Learned estimates of DFT results for materials that may not exist.

ML-r2SCAN+rVV10 run on Ru(10-10)/1L-ZrNCl finished: unrelaxed W_sep = 0.59 J m-2
ML-r²SCAN run on CeCr2Al2 intermetallic [I4/mmm], (103) facet finished: E_vac − E_F = 3.72 eV